Machine-learning estimates, not calculations

According to surrogate r2SCAN+rVV10, Fm-3m Ag(111)/Cmcm YGe(111) has a work of separation of 1.68 J/m².

At the surrogate r2SCAN+rVV10 level, R-3m HgIn(01-12)/R-3m RbTmS₂(10-14) (remark: this method failed a lab check: work of separation) shows a work of separation of 0.72 J/m².

At the surrogate r2SCAN+rVV10 level, Cmcm FeAl₆(001)/C2/m In₂Ge₂O₇(010) (remark: this method failed a lab check: work of separation) shows a work of separation of 2.53 J/m².

According to surrogate r2SCAN+rVV10, Al(111)/Al-terminated Ti₂AlN(0001) (remark: this method has passed no lab check, and failed one on pairs that react) has a work of separation of 2.13 J/m².

According to surrogate r2SCAN+rVV10, Pnma MoGe2(100) on Fm-3m KCl(100) (remark: this method failed a lab check: work of separation) has a work of separation of 0.34 J/m².

At the surrogate r2SCAN+rVV10 level, P6/mmm SrPd₅(0001)/P6₃/mmc Be(10-11) shows a work of separation of 4.23 J/m².

According to surrogate r2SCAN+rVV10, Zn(0001) on SiO2(110) (rutile structure) (remark: this method failed a lab check: a work of adhesion's change between two substrates) has a work of separation of 0.54 J/m².

At the surrogate r2SCAN+rVV10 level, Pm-3m Ti3AlC(110) on Pm-3m LaZn(110) shows a work of separation of 2.78 J/m².

According to surrogate r2SCAN+rVV10, P4/mmm TiAlN₂(001) [rock salt (100)]/P-43m Cu₃NbSe₄(100) (remark: this method failed a lab check: work of separation) has a work of separation of 1.61 J/m².

At the surrogate r2SCAN+rVV10 level, P-3m1 Co₂AlSi₂(01-11)/P6₃/mmc Pt₂Si₃(0001) shows a work of separation of 2.65 J/m².

At the surrogate r2SCAN+rVV10 level, Ba(110) on Nb2O5(110) (B-type pentoxide structure) (remark: this method failed a lab check: a work of adhesion's change between two substrates) shows a work of separation of 2.16 J/m².

At the surrogate r2SCAN+rVV10 level, Pm-3m YbHg(100)/P-31c Ti₃O(10-11) shows a work of separation of 2.68 J/m².